# Learned estimates of DFT results for known or invented materials

When S and Ge on each other's sites in CuRhGeS4 (Imma) (charge: 0) is calculated with ML-r2SCAN, the formation energy of a pair of neighbouring anti-site defects is 3.9 eV.

When tetragonal BaS₃(100) on hexagonal BaAgP(0001) is calculated with ML-r²SCAN+rVV10 (remark: this method failed a lab check), the work of separation (WoS) is 0.9 J/m^2.

We ran ML-r²SCAN with hybrid band edges on the amorphous Si₀.₇Mg₀.₃O₁.₇/4H-SiC interface (remark: a learned potential made the glass; this method failed a lab check) and found that its conduction band offset (Si₀.₇Mg₀.₃O₁.₇ minus 4H-SiC) is 2.3 eV.

We ran ML-r2SCAN on the Sc₇Pd₃(303̄1) surface (P6₃mc) and found that its γ_surf is 1.3 J/m^2.

We ran ML-r2SCAN on Y₂Hf₂Zr₃Pd₉ (P3) and found that its bulk elastic modulus is 134 GPa.

We ran ML-r²SCAN+rVV10 on K₃Cu₂O₅ (Cmmm) and found that its elastic shear modulus is 15 GPa.

When Ca₂NiBi₄ (P4̄m2) is calculated with ML-r²SCAN+rVV10, the predicted bandgap energy is 0.0 eV.

When K₄PtHf₄O₁₂ (P3̄m1) is calculated with ML-r2SCAN, the effective mass of a hole (m*_h) is 3.1 m₀.

When Ga₂AsSb(001) with a Fe₂B overlayer is calculated with ML-r²SCAN with HSE06 band edges (remark: this method failed a lab check), the n-type Schottky barrier is 0.1 eV.

We ran ML-r2SCAN on Ge as a dilute alloying solute in ruthenium metal (P6₃/mmc) and found that its solution energy E_sol (elemental solute reference) is 0.2 eV.

When BiAsO₃ in bilayer form is calculated with ML-r²SCAN+rVV10 (remark: this method failed a lab check), the reversible work of separation per unit interface area is 0.37 J/m^2.

When Ra₂U₂O₇ (Cmcm) is calculated with ML-r²SCAN+U, the effective mass of electrons is 5 m₀.

We ran ML-r²SCAN+rVV10 on the IrZn₂Sb(100) surface (P2₁/c) and found that its workfunction is 4.5 eV.

We ran ML-r²SCAN+rVV10 on the Cs₂NiTeS₂(113̄) surface (P2₁/m) and found that its γ_surf is 0.3 J/m^2.

We ran ML-r²SCAN with HSE06 band edges on 3C-SiC(110) with a WNi₄ overlayer (remark: this method failed a lab check) and found that its n-type Schottky barrier is 0.7 eV.

When γ-Sr₂GeSe₄(100) on body-centered cubic K(110), coincidence cell 2 is calculated with ML-r²SCAN+rVV10 (remark: this method failed a lab check), the work of separation (WoS) is 0.9 J/m^2.